Task: estimate the ML-r2SCAN result for Ga3 O4 P1 (space group P6_3, no. 173).
Answer: electronic permittivity 4.91

Task: estimate the ML-r2SCAN result for Cd3 Ge1 O5 (space group I4/mcm, no. 140).
Answer: electronic permittivity 4.48

Task: estimate the ML-r²SCAN+U and HSE06 result for SrMnSnF6 (space group R3m).
Answer: electronic permittivity 2.60

Task: estimate the ML-HSE06 result for Na3HoSi2O7 (space group P63/m).
Answer: electronic permittivity 2.50